Surrogate-model predictions

germanium, nearest-neighbor pair of zinc at a germanium site and aluminum at a germanium site / ML-estimated HSE06 (remark: shallow levels aren't counted) / transition level below conduction band (-2/-3) 0.23 eV
zinc-blende GaAs, F on As's site next to W on Ga's site / ML-estimated HSE06 (remark: shallow levels aren't counted) / CBM-referenced depth of ε(0/-1) 0.2 eV